Estimated by a model fitted to DFT

Calculations on ceria(110) covered by lithium fluoride (100) with estimated r2SCAN+rVV10 yield a work of separation per unit area of 0.64 J/m2.